ML estimates for known or invented materials (not simulated directly)

| Compound | Theory | Remark | Result |
|---|---|---|---|
| β-Al1.25In0.25Ga0.5O3/β-(Al0.625Ga0.375)2O3 heterostructure, strained to β-Ga2O3 (−201) | an ML model of a dielectric-dependent hybrid + spin-orbit coupling | this method failed a lab check | valence band lineup (β-Al1.25In0.25Ga0.5O3 measured from β-Al1.25Ga0.75O3) 0.17 eV |
| La0.5Y0.5InO3/BaSn0.25Ti0.75O3 heterostructure, strained to KTaO3 (001) | an ML model of a dielectric-dependent hybrid + spin-orbit coupling | this method failed a lab check | valence band lineup (La0.5Y0.5InO3 measured from BaSn0.25Ti0.75O3) 0.15 eV |
| AgSbO3/PbTiO3 heterostructure, strained to K0.5Ag0.5TaO3 (001) | an ML model of a dielectric-dependent hybrid + spin-orbit coupling | this method failed a lab check | valence band lineup (AgSbO3 measured from PbTiO3) -0.53 eV |
| β-(Al0.375Ga0.625)2O3/β-(Al0.625Ga0.375)2O3 heterostructure, strained to β-Ga2O3 (−201) | an ML model of a dielectric-dependent hybrid + spin-orbit coupling | this method failed a lab check | valence band lineup (β-Al0.75Ga1.25O3 measured from β-Al1.25Ga0.75O3) 0.16 eV |
| BaZr0.75Ti0.25O3/KTa0.25Nb0.75O3 on GdScO3(001) | an ML model of a dielectric-dependent hybrid + spin-orbit coupling | this method failed a lab check | valence band lineup (BaZr0.75Ti0.25O3 measured from KTa0.25Nb0.75O3) -0.14 eV |
| PbTiO3/Ba0.5Pb0.5TiO3 heterostructure, strained to SrTiO3 (001) | an ML model of a dielectric-dependent hybrid + spin-orbit coupling | this method failed a lab check | valence band lineup (PbTiO3 measured from Ba0.5Pb0.5TiO3) 0.13 eV |
| Sr0.5Ca0.5SnO3/K0.5Ag0.5TaO3 heterostructure, strained to Ba0.5Pb0.5Zr0.5Sn0.5O3 (001) | an ML model of a dielectric-dependent hybrid + spin-orbit coupling | this method failed a lab check | valence band lineup (Sr0.5Ca0.5SnO3 measured from K0.5Ag0.5TaO3) -0.76 eV |
| NaNbO3/Y0.5Bi0.5ScO3 on NaNb0.75Sb0.25O3(001) | an ML model of a dielectric-dependent hybrid + spin-orbit coupling | this method failed a lab check | valence band lineup (NaNbO3 measured from Y0.5Bi0.5ScO3) -1.16 eV |
| β-Al0.5In0.25Ga1.25O3/β-(Al0.25Ga0.75)2O3 heterostructure, strained to β-Al1.25Ga0.75O3 (010) | an ML model of a dielectric-dependent hybrid + spin-orbit coupling | this method failed a lab check | valence band lineup (β-Al0.5In0.25Ga1.25O3 measured from β-Al0.5Ga1.5O3) 0.09 eV |
| PbHf0.25Sn0.75O3/BaHf0.75Ti0.25O3 on PrScO3(001) | an ML model of a dielectric-dependent hybrid + spin-orbit coupling | this method failed a lab check | valence band lineup (PbHf0.25Sn0.75O3 measured from BaHf0.75Ti0.25O3) 0.81 eV |
| SrHf0.5Sn0.5O3/KTaO3 heterostructure, strained to K0.5Ag0.5NbO3 (001) | an ML model of a dielectric-dependent hybrid + spin-orbit coupling | this method failed a lab check | valence band lineup (SrHf0.5Sn0.5O3 measured from KTaO3) -0.40 eV |
| PbHfO3/PbZrO3 on La0.5Bi0.5InO3(001) | an ML model of a dielectric-dependent hybrid + spin-orbit coupling | this method failed a lab check | valence band lineup (PbHfO3 measured from PbZrO3) -0.02 eV |
| SrSnO3/Ba0.5Pb0.5Zr0.5Ge0.5O3 heterostructure, strained to Ba0.5Sr0.5Zr0.5Ti0.5O3 (001) | an ML model of a dielectric-dependent hybrid + spin-orbit coupling | this method failed a lab check | valence band lineup (SrSnO3 measured from Ba0.5Pb0.5Zr0.5Ge0.5O3) -1.10 eV |
| PbSnO3/AgTaO3 heterostructure, strained to PbHfO3 (001) | an ML model of a dielectric-dependent hybrid + spin-orbit coupling | this method failed a lab check | valence band lineup (PbSnO3 measured from AgTaO3) -0.03 eV |
| Sr0.5Pb0.5Zr0.75Hf0.25O3/CaTiO3 heterostructure, strained to AgNbO3 (001) | an ML model of a dielectric-dependent hybrid + spin-orbit coupling | this method failed a lab check | valence band lineup (Sr0.5Pb0.5Zr0.75Hf0.25O3 measured from CaTiO3) 0.91 eV |
| Y0.5Bi0.5Sc0.5In0.5O3/LaScO3 on SrTiO3(001) | an ML model of a dielectric-dependent hybrid + spin-orbit coupling | this method failed a lab check | valence band lineup (Y0.5Bi0.5Sc0.5In0.5O3 measured from LaScO3) 0.97 eV |